Machine-learning estimates, not calculations

crystal & symmetry & case & method & remark & result \\
\hline
CdTe & F-43m & migration of interstitial Br, zinc-blende, charge +1 & surrogate r2SCAN & - & long-range migration barrier 0.59 eV \\
bulk 2H-MoS2 & - & Ti_Mo substitutional defect in the first coordination shell of the Nb-on-Mo substitution & surrogate HSE06 & - & complex binding energy, Nb_Mo(-1) + Ti_Mo(-2) → Nb_Mo–Ti_Mo(-3) -1.02 eV \\
ZnSe & F-43m & Mn(i), q = +2, zinc-blende & surrogate r2SCAN & - & hopping barrier for long-range diffusion 0.57 eV \\
Cu2O & Pn-3m & nearest-neighbour configuration of substitutional Mg on the Cu site and one C atom in place of a host O atom & estimated HSE06 & - & binding energy (positive if they attract) (C_O(-1) + Mg_Cu(0) → C_O–Mg_Cu(-1)) 1.26 eV \\
zinc-blende BAs & - & Ni_i, q = +2 & ML-predicted HSE06 & - & migration enthalpy 1.8 eV \\
wurtzite BeO & - & Zr on the Be site paired with a Be vacancy carrying total charge -2 & ML-estimated HSE06 & - & migration barrier 2.51 eV \\
monoclinic HfO2 & P21/c & Si_Hf-Ni_i complex & surrogate HSE06 & shallow levels aren't counted & energy of the +2/+1 transition above the valence band top 2.28 eV \\
bulk hexagonal BN & - & Si on the B sublattice next to an extra Cu atom between lattice sites & surrogate HSE06 & shallow levels aren't counted & transition level for -1/-2 relative to the VBM 5.37 eV \\
InGaZnO4 & P2/m & Al_Ga-Ge_Zn complex, an ordered alloy & ML-HSE06 & - & reaction energy gain for Al_Ga(0) + Ge_Zn(+2) → Al_Ga–Ge_Zn(+2) -0.02 eV \\
β-Ga2O3 & - & lithium in place of one gallium atom paired with a vacancy on the gallium site & estimated HSE06 & shallow levels aren't counted & thermodynamic charge transition level (+2/+1) from the valence band 0.76 eV \\
α-Al2O3 & R-3c & nearest-neighbour configuration of substitutional Be on the Al site and an extra H atom between lattice sites & ML-HSE06 & shallow levels aren't counted & +1/0 charge-state transition energy above the VBM 0.63 eV \\
zinc-blende InP & - & As_In-Mo_In complex & surrogate HSE06 & shallow levels aren't counted & ε(+3/+2) above the valence band maximum 0.33 eV \\
silicon & - & nearest-neighbor pair of an extra, interstitial Si atom and C on the Si site & estimated HSE06 & - & energy gain upon C_Si(0) + Si_i(0) → C_Si–Si_i(0) 1.39 eV \\
diamond & - & one Ga atom in place of a host C atom immediately neighbouring one B atom in place of a host C atom & estimated HSE06 & shallow levels aren't counted & transition level above valence band (-1/-2) 3.95 eV \\
MgO & Fm-3m & 0 state of Ge on the Mg site paired with a Mg vacancy, rock-salt & ML-estimated r2SCAN & - & migration barrier 2.57 eV \\
GaN & P63mc & vacancy-assisted Se on N sites (with V_N) in charge state 0, wurtzite & ML-r2SCAN & - & migration enthalpy 4.49 eV \\
rutile SnO$_2$ & P4$_2$/mnm & complex formed by nitrogen incorporated on the oxygen sublattice and the vanadium interstitial & estimated hybrid DFT (HSE06) & - & pairing energy (($\mathrm{N_{O}}$-$\mathrm{vanadium_{i}}$)$^{2+}$ from $\mathrm{N_{O}}^{0}$ + $\mathrm{vanadium_{i}}^{2+}$, positive means attraction) 1.78 eV \\
quartz-type GeO2 & - & Na at a site normally held by Ge in the first coordination shell of N substituting for O & surrogate HSE06 & - & energy released by the reaction N_O(0) + Na_Ge(-1) → N_O–Na_Ge(-1) 2.32 eV \\
CuAu-I ordered InGaAs2 & P-4m2 & titanium substituting for indium beside a Ge_In substitution, an ordered alloy & estimated HSE06 & - & pair binding energy for a Fermi level at the conduction band's bottom -0.3 eV \\
HfZrO4 & Pc & S_O-V_Hf complex, an ordered alloy & estimated HSE06 & - & complex binding energy, S_O(+2) + v_Hf(-2) → S_O–v_Hf(0) 5.44 eV \\
ZnTe & F-43m & one Y atom in place of a host Zn atom with Al occupying one Zn site as its nearest neighbour & surrogate HSE06 & - & binding energy (positive if they attract) (between neutral defects) 0.65 eV \\
zinc-blende SiGe & - & N on Si's site next to O on Ge's site, an ordered alloy & ML-HSE06 & shallow levels aren't counted & +1/0 thermodynamic level below the CBM 0.26 eV \\
CoSi2 & Fm-3m & He interstitial, fluorite-type & surrogate r2SCAN & - & migration enthalpy 0.34 eV \\
Ru & - & substitutional Ca on the Ru sublattice diffusing with a Ru vacancy, hcp & ML-estimated r2SCAN & - & rate-limiting migration barrier 2.51 eV \\